Machine-learning estimates, not calculations

Q: What does ML-r²SCAN+rVV10 give for Fm-3m Rb2Se(110) on Pnma YScO3(100)?
A: The interface separation energy is 0.98 J m-2.

Task: estimate the ML-r²SCAN+rVV10 result for P-3m1 Co2AlSi2(11-20) on Fm-3m Cu(111).
Answer: interface separation energy 3.26 J m-2